Surrogate-model predictions

With ML-predicted r²SCAN+rVV10, we obtain for antifluorite Li₂O(111) on monoclinic ScAl₃N₄(010) [wurtzite (11-20)] a separation work of 1.35 J m⁻². Calculations on monoclinic TaSb₂(101̄) on bcc Ra(110) with ML-predicted r²SCAN+rVV10 yield a separation work of 1.45 J m⁻². Calculations on Pm-3m YZn(100) on Fm-3m ScB12(110) with ML-predicted r²SCAN+rVV10 yield a separation work of 4.08 J m⁻². Calculations on cubic YbHg(111) on cubic TiN(100) with ML-predicted r²SCAN+rVV10 yield a separation work of 1.45 J m⁻². Calculations on I41/amd YSi2(001) on P21/m HfTe3(001) with ML-predicted r²SCAN+rVV10 yield a separation work of 0.57 J m⁻². Calculations on cubic TaC(100) on hexagonal SrPd₅(101̄0) with ML-predicted r²SCAN+rVV10 yield a separation work of 2.64 J m⁻². Calculations on hexagonal YGa₂(101̄1) on kesterite Cu₂ZnSnS₄(100) with ML-predicted r²SCAN+rVV10 (remark: this method failed a lab check: work of separation) yield a separation work of 1.58 J m⁻². Calculations on monoclinic Ba₂Bi₂O₅(100) on orthorhombic AlGaN₂(110) [wurtzite (10-10)] with ML-predicted r²SCAN+rVV10 yield a separation work of 0.95 J m⁻². With ML-predicted r²SCAN+rVV10, we obtain for Pmmn Cu3Al(001) on P-3m1 MgCl2(0001) (remark: this method failed a lab check: work of separation) a separation work of 0.25 J m⁻². With ML-predicted r²SCAN+rVV10, we obtain for cubic LaSb(100) on orthorhombic VB(010) a separation work of 2.21 J m⁻². Calculations on Cu3Au-type PaIr₃(100) on tetragonal LaCuOSe(101) with ML-predicted r²SCAN+rVV10 (remark: this method failed a lab check: work of separation) yield a separation work of 2.01 J m⁻². Calculations on cubic V₃Si(110) on double perovskite Ca₃WO₆(101̄) with ML-predicted r²SCAN+rVV10 (remark: this method failed a lab check: work of separation) yield a separation work of 2.56 J m⁻². Calculations on P42/mnm RuO2(100) on Fd-3m Ca2Ta2O7(110) with ML-predicted r²SCAN+rVV10 (remark: this method failed a lab check: work of separation) yield a separation work of 0.94 J m⁻². With ML-predicted r²SCAN+rVV10, we obtain for hexagonal TiB₂(101̄2) on hexagonal PtSn(101̄1) a separation work of 3.25 J m⁻². Calculations on a film of TiAl(101) on Ti-terminated Ti₂GaC(0001) with ML-predicted r²SCAN+rVV10 (remark: this method has passed no lab check, and failed one on pairs that react) yield an ideal work of separation (W_sep) of 4.03 J m⁻². Calculations on Fm-3m LaH2(111) on I4/mcm TlInTe2(110) with ML-predicted r²SCAN+rVV10 (remark: this method failed a lab check: work of separation) yield a separation work of 1.55 J m⁻².